Rough figures, taken from calculations and perturbed at random

At the approximate HSE06 level, an oxygen divacancy (Va_O–Va_O) in m-hafnium oxide shows a binding energy Eb (Fermi energy at mid-gap, positive if bound) of -1.23 eV. According to approximate HSE06, interstitial H next to interstitial O in bixbyite In2O3 in Ia-3 has a binding energy Eb (H_i⁺¹ + O_i⁺¹ -> (H_i–O_i)⁺², positive if bound) of -0.4 eV. At the approximate HSE06 level, an As–vacancy defect pair (As_Si–Va_Si) in 4H-silicon carbide (remark: As_Si–v_Si(0) can rearrange into a lower defect; As_Si–v_Si can rearrange into a lower defect; v_Si can rearrange into a lower defect) shows a binding energy Eb (As_Si⁺¹ + Va_Si⁻¹ -> (As_Si–Va_Si)⁰, positive if bound) of 0.18 eV.